Q: What does ML-r2SCAN+rVV10 give for a film of tetragonal AgIn5Se8(001) on cubic Ir(111) (remark: this method failed a lab check)?
A: The separation work is 1.4 J m⁻².

Task: estimate the ML-r2SCAN+rVV10 result for a film of trigonal CaMg2Sb2(10-11) on rhombohedral Ga2O3(10-11) (remark: this method failed a lab check).
Answer: separation work 1.4 J m⁻²

Task: estimate the ML-r2SCAN+rVV10 result for a film of cubic Ti3AlC(100) on rhombohedral RbLaO2(10-14) (remark: this method failed a lab check).
Answer: separation work 1.5 J m⁻²

Task: estimate the ML-r2SCAN+rVV10 result for a film of orthorhombic Y3Ge4(001) on cubic KBr(100) (remark: this method failed a lab check).
Answer: separation work 0.5 J m⁻²

Task: estimate the ML-r2SCAN+rVV10 result for Pm-3m Mg3NF3(100) on Fm-3m NaI(110), fit 3 (remark: this method failed a lab check).
Answer: separation work 0.3 J m⁻²

Task: estimate the ML-r2SCAN+rVV10 result for a film of tetragonal Mo3B2(110) on monoclinic SrNb2O6(010) (remark: this method failed a lab check).
Answer: separation work 1.9 J m⁻²

Q: What does ML-r2SCAN+rVV10 give for a film of rhombohedral Ca2PI(0001) on cubic InP(111)B (remark: this method failed a lab check)?
A: The separation work is 0.4 J m⁻².

Q: What does ML-r2SCAN+rVV10 give for I-42d AgAlTe2(101) on Fm-3m CaS(100) (remark: this method failed a lab check)?
A: The separation work is 0.4 J m⁻².

Q: What does ML-r2SCAN+rVV10 give for P42/mnm RuO2(100) on Pm-3m FeCo(110) (remark: this method failed a lab check)?
A: The separation work is 3.4 J m⁻².

Q: What does ML-r2SCAN+rVV10 give for a film of rhombohedral Sb2TeSe2(0001) on orthorhombic SrV2O6(100) (remark: this method failed a lab check)?
A: The separation work is 0.2 J m⁻².

Q: What does ML-r2SCAN+rVV10 give for a film of orthorhombic IrSi(010) on rhombohedral CuCrO2(1-102) (remark: this method failed a lab check)?
A: The separation work is 1.8 J m⁻².

Q: What does ML-r2SCAN+rVV10 give for a film of orthorhombic AlGaN2(100) [wurtzite (11-20)] on orthorhombic CaBr2(010) (remark: this method failed a lab check)?
A: The separation work is 0.8 J m⁻².